Estimates, from a fitted model

Columns: ML-estimated lattice constant c [Å]; ML-estimated volume per atom [Å³]; ML-estimated bulk modulus [GPa]; ML-estimated Debye temperature [kelvins]
K₂PdSb₂ (P-3m1, no. 164), 10.81 33 20 167
NaEu(FeP)4 (I4/mmm), 12.73 15.3 74 379
NbN₃ (P6₃/mmc, no. 194), 6.93 10.8 140 540
LaCo₂P₉ (P6/mmm, no. 191), 7.56 15.7 130 577
Ti₄Sn (P6₃/mmc, no. 194), 5.16 17.7 110 350
Yb₀.₆Pr₀.₄Zn₂Si₂ (I4/mmm, no. 139), 11.22 18.0 80 347
CaMn₂Si₀.₇Sn₁.₃ (I4/mmm, no. 139), 12.07 21 61 302
Mn₀.₃₅Fe₀.₆₅NiGe (P6₃/mmc, no. 194), 5.60 12.5 150 344
LuAgSe₂ (R-3m, no. 166), 9.89 24 59 190
PrPt₂Te₂C (I4/mmm, no. 139), 8.84 22 90 203
Ti₂Al₀.₀₉Cu₀.₉₁N (P6₃/mmc, no. 194), 14.24 12.3 180 510
Mn2.8Zn0.2TeO6 (R-3), 11.36 12.0 140 435
Tb₃InNiS₇ (P6₃, no. 173), 6.26 21 68 283
LaCrO₄ (I4₁/amd, no. 141), 7.23 14.6 110 381
ErPt₅Bi (R-3, no. 148), 10.51 17.7 180 222
ErFe4Si2 (P42/mnm), 4.221 13.7 150 438